Surrogate-model predictions

Within estimated r²SCAN+rVV10, the CsCl-type TbZn(110)/cubic LaZn(110) interface is found to have a work of separation per unit area of 1.98 J m-2.
the cubic Cu3Au(100)/hexagonal ScB2(0001) interface was studied in estimated r²SCAN+rVV10, where its work of separation per unit area equals 4.54 J m-2.
the triclinic Fe3Al2Si3(001)/cubic KBr(100) interface was studied in estimated r²SCAN+rVV10, where its work of separation per unit area equals 0.53 J m-2.
Within estimated r²SCAN+rVV10, P4132 Ta3Al2C(110) on I4/m Ti5Se4(100) is found to have a work of separation per unit area of 1.57 J m-2.
Within estimated r²SCAN+rVV10, Pnma IrGe(011) on C2/m Sc2Si2O7(010) (remark: this method failed a lab check: work of separation) is found to have a work of separation per unit area of 1.01 J m-2.
the tetragonal TiAl(101)/rhombohedral B(10-11) interface was studied in estimated r²SCAN+rVV10 (remark: this method failed a lab check: work of separation), where its work of separation per unit area equals 4.05 J m-2.
the hexagonal C(0001)/rhombohedral RbNdSe2(10-11) interface was studied in estimated r²SCAN+rVV10 (remark: this method failed a lab check: work of separation), where its work of separation per unit area equals 0.21 J m-2.
the fcc Rh(111)/orthorhombic RuB2(100) interface was studied in estimated r²SCAN+rVV10, where its work of separation per unit area equals 4.65 J m-2.
Within estimated r²SCAN+rVV10, the tetragonal BaSe3(100)/cubic CdSe(111)A interface is found to have a work of separation per unit area of 0.85 J m-2.
Within estimated r²SCAN+rVV10, Fd-3m LaRh2(100) on P4/nmm AgLaOS(102) (remark: this method failed a lab check: work of separation) is found to have a work of separation per unit area of 1.67 J m-2.
Pb(001)/Ti-terminated TiB2(0001) was studied in estimated r²SCAN+rVV10 (remark: this method has passed no lab check, and failed one on pairs that react), where its interface separation energy equals 2.75 J m-2.
the cubic LaRu2(110)/cubic AuZn(110) interface was studied in estimated r²SCAN+rVV10, where its work of separation per unit area equals 3.05 J m-2.
Within estimated r²SCAN+rVV10, the α-Pt2Si(101)/antiperovskite Ti3AlN(110) interface is found to have a work of separation per unit area of 4.47 J m-2.
Pnma SrNbO3(010) on Fd-3m C(100) was studied in estimated r²SCAN+rVV10 (remark: this method failed a lab check: work of separation), where its work of separation per unit area equals 4.01 J m-2.
Within estimated r²SCAN+rVV10, Cmcm Hf3AlN(010) on P-4m2 Ga2AsP(112) [zincblende (110)] (remark: this method failed a lab check: work of separation) is found to have a work of separation per unit area of 3.05 J m-2.
Within estimated r²SCAN+rVV10, Pt(111) on YTaO4(010) (M′-fergusonite structure) (remark: this method failed a lab check: a work of adhesion's change between two substrates) is found to have an interface separation energy of 0.87 J m-2.